Neural-network predictions:

ML-r2SCAN+rVV10 predicts that cubic SrTe(100) with a 4H SiC(112̄0) overlayer (remark: this method failed a lab check) has a separation work of 0.73 J m-2.

ML-r2SCAN+rVV10 predicts that cubic Li₂Te(111) with a β-BaB₂O₄(112̄0) overlayer (remark: this method failed a lab check) has a separation work of 0.83 J m-2.